{"compound": "orthorhombic Mg2Cr3N5", "space_group": "Cmc21, #36", "method": "ML-r²SCAN", "shear modulus [GPa]": 63}
{"compound": "monoclinic DyAgTeO5", "space_group": "Cm, #8", "method": "ML-HSE", "electronic permittivity": 3.79}
{"compound": "SnTe", "space_group": "Pnma", "system": "Te migration by the vacancy mechanism, charge: -2, path: the easiest", "method": "ML-r2SCAN+rVV10 on a learned potential's paths", "migration barrier [eV]": 0.50}
{"compound": "Si0.34375Ge0.625Sn0.03125/AlAs heterojunction, coherently strained to (001)-oriented GaAs", "method": "ML-HSE06 with spin–orbit coupling", "remark": "this method failed a lab check", "hole barrier from the first layer into the second [eV]": 0.98}
{"compound": "monoclinic Zn2Si5O12", "space_group": "P21, #4", "method": "ML-r²SCAN", "shear modulus [GPa]": 29.8}
{"compound": "monoclinic N14H10Se4", "space_group": "P2/c, #13", "method": "ML-HSE", "predicted band gap [eV]": 3.72}
{"compound": "rhombohedral CdGaPSe", "space_group": "R3m, #160", "system": "temperature: 300", "method": "ML-r2SCAN+rVV10", "mean lattice thermal conductivity with one isotope of each element at 300 K by the Boltzmann equation in r2SCAN [W/(m K)]": 11.3}
{"compound": "monoclinic BaCaYS3", "space_group": "C2/m, #12", "method": "ML-r²SCAN", "plasma frequency [eV]": 3.12}
{"compound": "TaSb2(10-1) deposited on Bi2Se3(0001)", "method": "ML-r2SCAN+rVV10", "remark": "this method failed a lab check", "work of separation [J/m²]": 0.26}
{"compound": "amorphous Si-Mg-Nb-O (cation ratio Si:Mg:Nb = 59:31:10)", "method": "ML-r2SCAN+rVV10", "remark": "a learned potential made the glass", "Young's modulus [GPa]": 81}
{"compound": "Zr3RhN", "space_group": "Pm-3m", "system": "(310) surface", "method": "ML-GGA-PBEsol", "work function [eV]": 3.29}
{"compound": "hexagonal Mg3PdTi3Ge2", "space_group": "P-62m, #189", "method": "ML-r²SCAN", "bulk modulus [GPa]": 97}